Estimates for ideal, clean interfaces

When NdGaO3 (100) (Pnma) with a SiC (110) (F-43m) overlayer is calculated with ML-r2SCAN+rVV10, the separation work is 3.33 J m-2.
When SrSn (001) (Cmcm) with a Ti5Al2C3 (0001) (R-3m) overlayer is calculated with ML-r2SCAN+rVV10, the separation work is 1.94 J m-2.
We ran ML-r2SCAN+rVV10 on VN (100) (Fm-3m) with a Hf2Si (001) (I4/mcm) overlayer and found that its separation work is 3.97 J m-2.
We ran ML-r2SCAN+rVV10 on P63/mmc Ti(10-10) on P-3m1 Tm2O2S(01-11) (remark: this method failed a lab check: work of separation) and found that its separation work is 2.61 J m-2.
When Cs (111) (Im-3m) with a ZrB2 (10-11) (P6/mmm) overlayer is calculated with ML-r2SCAN+rVV10, the separation work is 0.7 J m-2.
We ran ML-r2SCAN+rVV10 on Ge4As2Te7 (0001) (R-3m) with a Rb2O (111) (Fm-3m) overlayer and found that its separation work is 0.32 J m-2.
We ran ML-r2SCAN+rVV10 on YOF (01-12) (R-3m) with a ZrSi (001) (Cmcm) overlayer (remark: this method failed a lab check: work of separation) and found that its separation work is 1.17 J m-2.
When P4/mmm CuAu(001) on P63/mmc Co(10-10) is calculated with ML-r2SCAN+rVV10, the separation work is 3.32 J m-2.
We ran ML-r2SCAN+rVV10 on the interface between Pb (001) and Ti-terminated Ti2SC (0001) (211 MAX structure) (remark: this method has passed no lab check, and failed one on pairs that react) and found that its ideal work of separation (W_sep) is 2.48 J m-2.
We ran ML-r2SCAN+rVV10 on ScPtSb (110) (F-43m) with an Ag2GeO3 (011) (P2_12_12_1) overlayer and found that its separation work is 2.2 J m-2.
When Ni(001) on Si-ended Mo5Si3(110) (W5Si3 structure) is calculated with ML-r2SCAN+rVV10 (remark: this method has passed no lab check, and failed one on pairs that react), the ideal work of separation (W_sep) is 4.57 J m-2.
We ran ML-r2SCAN+rVV10 on PdHg (110) (P4/mmm) with a ZrTe3 (001) (P2_1/m) overlayer and found that its separation work is 0.9 J m-2.
When InP (111)B (F-43m) with a UO2F2 (0001) (R-3m) overlayer is calculated with ML-r2SCAN+rVV10, the separation work is 0.26 J m-2.
We ran ML-r2SCAN+rVV10 on AgGaS2 (110) (I-42d) with a W (111) (Im-3m) overlayer (remark: this method failed a lab check: work of separation) and found that its separation work is 2.62 J m-2.
When TaO2 (100) (P4_2/mnm) with a ZrPtGe (001) (Pnma) overlayer is calculated with ML-r2SCAN+rVV10, the separation work is 1.51 J m-2.
When SrMg (111) (Pm-3m) with a Cr3C (010) (Pnma) overlayer is calculated with ML-r2SCAN+rVV10, the separation work is 2.6 J m-2.
When Pt (100) (Fm-3m) with a Sn (110) (I4_1/amd) overlayer is calculated with ML-r2SCAN+rVV10, the separation work is 3.77 J m-2.
When NaMgF3 (001) (Pnma) with an YScO3 (001) (Pnma) overlayer is calculated with ML-r2SCAN+rVV10, the separation work is 2.02 J m-2.
When MoN (11-20) (P6_3mc) with a Ti5Te4 (100) (I4/m) overlayer is calculated with ML-r2SCAN+rVV10, the separation work is 1.96 J m-2.
When the interface between Cr (110) and Ti2N (101) (anti-rutile structure) is calculated with ML-r2SCAN+rVV10 (remark: this method has passed no lab check, and failed one on pairs that react), the ideal work of separation (W_sep) is 3.13 J m-2.
When Bi(0001) on Nb-ended Nb2AlC(0001) (211 MAX structure) is calculated with ML-r2SCAN+rVV10 (remark: this method has passed no lab check, and failed one on pairs that react), the ideal work of separation (W_sep) is 2.13 J m-2.
We ran ML-r2SCAN+rVV10 on CuBSe2 (110) (I-42d) with a Bi2Se3 (0001) (R-3m) overlayer and found that its separation work is 0.25 J m-2.
When Ir (111) (Fm-3m) with a CuS2 (100) (Pa-3) overlayer is calculated with ML-r2SCAN+rVV10, the separation work is 2.09 J m-2.
When Er2O2Se (01-11) (P-3m1) with a HgCdTe2 (100) (P-4m2) [zincblende (110)] overlayer is calculated with ML-r2SCAN+rVV10, the separation work is 0.34 J m-2.